Ba3Ca2O5 [P3]; ML-r²SCAN; clamped-ion dielectric permittivity ε(∞): 3.79